| crystal | symmetry | case | theory | remark | result |
|---|---|---|---|---|---|
| Cu2HgCaTeSe3 | Cm | Se on Te's site, in the growth that favours it most | ML-r²SCAN+rVV10 with HSE06 band edges | further charges may be stable | formation energy with Fermi level at valence band top (charge 0) -0.02 eV |
| K4RuSn4 | P4/mcc | - | ML-r2SCAN | - | magnetic moment 0.000 μB/atom |
| ScSb2 | Pnma | - | ML-r2SCAN | - | reflectance (650 nm) 55.1 % |
| FeNi4Au | P4/mmm | - | ML-r2SCAN | - | magnetic moment 0.920 μB/atom |
| PbNp2F11 | Ibam | - | ML-r2SCAN | - | density 5.93 g/cm³ |
| HgSe | P3221 | barium substituting for selenium | ML-r²SCAN+rVV10, against HSE06's band edges | - | defect's deepest level, from the nearer band edge 0.462 eV |
| BaSc2MnS5 | I4/mcm | - | ML-r2SCAN | - | vibrational free energy (1000 K) -369 meV/atom |
| Li3NpTe4 | P-43m | - | ML-r²SCAN+rVV10 | - | elastic constant (C11) 36 GPa |
| Sr2CuH6 | P21/c | - | ML-r²SCAN+U+rVV10 | - | mean field temperature 32 K |
| LiHF2 | I4/mcm | - | ML-r²SCAN shifted to the HSE06 gap | - | Abbe number 126 |
| tetragonal Cu2CdSiTe4(103) with a cubic NaF(100) overlayer | - | - | ML-r²SCAN+rVV10 with HSE06 band edges | - | conduction offset (film less substrate) 3.32 eV |
| Fm-3m NbN(100) on Cmcm CrB(010) | - | - | ML-r²SCAN+rVV10 | - | contact potential -1.13 eV |